Learned estimates of DFT results for known or invented materials (not first-principles results).

| crystal | space group | case | method | remark | result |
|---|---|---|---|---|---|
| a-Hf₀.₅₄Ge₀.₄₆ON₀.₆₇ | - | - | ML-r²SCAN with HSE06's shift | a learned potential made the glass; this method failed a lab check | predicted Tauc gap 3.56 eV |
| a-SiO₂/a-HfO₂ heterostructure with a ternary oxide interlayer of 75 cation% Ta and 25 cation% Li | - | - | ML-r2SCAN meta-GGA | a learned potential made the glass; this method failed a lab check; the HfO2 is largely crystalline | V_t shift -0.488 V |
| Si₃Sn₃GeO₁₄ | Pnnm, no. 58 | - | ML-r2SCAN meta-GGA | - | r2SCAN-BTE orientationally averaged lattice thermal conductivity at room temperature in the isotopically pure limit 14.8 W m⁻¹ K⁻¹ |
| ordered Mg₀.₅Cd₀.₅GeAs₂ | I-4, no. 82 | Sb-on-Ge substitution | ML-r²SCAN+rVV10 with HSE06 band edges | further charges may be stable | (+/0) CTL above the VBM 1.06 eV |